Estimates from a network trained on simulations for known or invented materials (not first-principles results)

| crystal | space group | theory | remark | result |
|---|---|---|---|---|
| MgCu2-type ScNi₂(111) deposited on hexagonal MnTe(10-10) | - | ML-r²SCAN+rVV10 with HSE06 band edges | this method failed a lab check | electron barrier 0.72 eV |
| Cs₃V₅ | I4/mcm, tetragonal | ML-r²SCAN | without LO-TO splitting | top optical phonon 354 cm-1 |